All results below come from a machine-learned surrogate that estimates what the named method would give; none is a calculation or measurement. Some random noise has been added.

The value we adopt for the surrogate r2SCAN separation energy per unit area (after relaxation, impurity kept on the side that minimizes the energy) of the Cu(111)/Sr-ended SrMoO3(001) (cubic perovskite structure) interface after the addition of 3.8e14 H atoms per square centimetre (remark: not checked against measurements) is 0.9 J/m2.
If you need the pair stabilization energy (energy saved by combining two neutral defects into a neutral complex) for the 1NN complex of Co occupying one Si site with Bi substituting for Si in Si, surrogate HSE06 gives 1.6 eV.
The surrogate r2SCAN value of the segregation energy (minimum dopant energy over interface sites minus its energy within the semiconductor) for N substituting for Si at the junction of HfGe and Si(111) (remark: an idealized interface) is -4.1 eV.
If you need the interfacial work of separation (both surfaces relaxed, impurity retained by the one that binds it more strongly) for an overlayer of Cu(001) on litharge-type SnO(001) with S at a dose of 7.0e14 cm^-2 at the buried interface (remark: not checked against measurements), surrogate r2SCAN gives about 0.1 J/m².
The best-site segregation energy for the TaGe2/Si(001) heterointerface hosting a substitutional In atom (remark: an idealized interface), according to surrogate r2SCAN, is about -1.5 eV.
In the surrogate HSE06 description of the 1NN complex of F occupying one As site with the Mo interstitial in In0.5Ga0.5As, with In and Ga in alternate (001) planes (the real alloy is mostly random), the binding energy (drop in energy from two distant neutral defects to one neutral pair) is about 1.7 eV.
What does surrogate r2SCAN+rVV10 give for the relaxed separation work of LaScO3(100) (orthorhombic perovskite structure) covered first with 2.2 atoms of O per square nanometre and then with Cr(110) (remark: this method failed a lab check: a work of adhesion's change between two substrates)? 2.0 J/m².
Our surrogate r2SCAN estimate of the best-site segregation energy for an interface between VSi2 and Si(110) containing an extra Zn atom between lattice sites (remark: an idealized interface) is -2.4 eV.
The short answer is that the surrogate r2SCAN segregation energy for a single Al atom replacing Si located at the Si(001)/YAs boundary (remark: an idealized interface) is -1.48 eV.
For the pair binding energy (energy of the isolated neutral defects minus that of the neutral pair) of the nearest-neighbour configuration of one Sc atom in an interstitial position and substitutional Br on the O site in polar orthorhombic HfO2, surrogate HSE06 yields -0.38 eV.
Surrogate HSE06 pair binding energy (neutral charge states, negative if unbound) for one Bi atom in place of a host O atom adjacent to F at a site normally held by O in Ga2O3 (C2/m): 1.31 eV.
The value we adopt for the surrogate HSE06 neutral-interstitial binding energy of a single Zr interstitial attached to a vacancy with one Al on neighbouring lattice sites in germanium is about 2.4 eV.
For Ir(001) on rock salt-type LiF(110) with 3.0e14 atoms/cm² of O between them (remark: not checked against measurements), the work of separation after relaxation expected from surrogate r2SCAN is about 0.3 J/m2.
When Au at an interstitial site with F at a site normally held by O as its nearest neighbour in HfSiO4 (I41/amd) is treated with surrogate HSE06, the neutral-state binding energy is 3.1 eV.
